AlAs/InAlP (81.25% In) grown on GaAs(001) / ML-HSE06 + spin-orbit coupling (remark: this method failed a lab check) / hole barrier from the first layer into the second: -0.1 eV
AlP/In₀.₁₂₅Al₀.₈₇₅As₀.₆₈₇₅P₀.₃₁₂₅ grown on In₀.₃₁₂₅Ga₀.₆₈₇₅P(001) / ML-HSE06 + spin-orbit coupling (remark: this method failed a lab check) / hole barrier from the first layer into the second: -0.4 eV
GaAsSb (62.5% Sb)/In₀.₄₃₇₅Al₀.₀₆₂₅Ga₀.₅As grown on InP(110) / ML-HSE06 + spin-orbit coupling (remark: this method failed a lab check) / hole barrier from the first layer into the second: 0.5 eV
AlAsP (6.25% P)/In₀.₂₅Ga₀.₇₅As₀.₂₅Sb₀.₇₅ grown on InP(001) / ML-HSE06 + spin-orbit coupling (remark: this method failed a lab check) / hole barrier from the first layer into the second: -1.2 eV
In0.1875Ga0.8125As/AlAs0.6875Sb0.3125 on Al0.0625Ga0.9375As(110) / ML-HSE06 + spin-orbit coupling (remark: this method failed a lab check) / hole barrier from the first layer into the second: 0.0 eV
InAlP (6.25% In)/ZnTe grown on GaAs(110) / ML-HSE06 + spin-orbit coupling (remark: this method failed a lab check) / hole barrier from the first layer into the second: -1.1 eV
InGaSb (6.25% In)/InGaP (81.25% In) grown on GaSb(001) / ML-HSE06 + spin-orbit coupling (remark: this method failed a lab check) / hole barrier from the first layer into the second: 0.7 eV
SiGe (6.25% Ge)/SiGe (9.375% Ge) grown on Si₀.₇₅Ge₀.₂₅(001) / ML-HSE06 + spin-orbit coupling (remark: this method failed a lab check) / hole barrier from the first layer into the second: 0.0 eV
InGaN (18.75% In)/HgO grown on ZnO(10−10) / ML-HSE06 + spin-orbit coupling (remark: this method failed a lab check) / hole barrier from the first layer into the second: -0.3 eV
In0.1875Al0.8125As0.8125P0.1875/Al0.3125Ga0.6875P on GaP(110) / ML-HSE06 + spin-orbit coupling (remark: this method failed a lab check) / hole barrier from the first layer into the second: 0.5 eV
Hg₀.₂₅Mg₀.₇₅S₀.₇₅Te₀.₂₅/InAlP (50% In) grown on GaSb(001) / ML-HSE06 + spin-orbit coupling (remark: this method failed a lab check) / hole barrier from the first layer into the second: -0.5 eV
SiGe (12.5% Ge)/SiGe (84.375% Ge) grown on Si₀.₇₅Ge₀.₂₅(001) / ML-HSE06 + spin-orbit coupling (remark: this method failed a lab check) / hole barrier from the first layer into the second: -0.7 eV